compound; symmetry; theory; result
BeGeF4; Pbam; ML-DFT-r2SCAN; phonon contribution to the Helmholtz free energy (T = 600 K) -75 meV per atom
AgH31C19N3O5F; P21/c; ML-r2SCAN+rVV10; T_D derived from the average phonon frequency 2153 K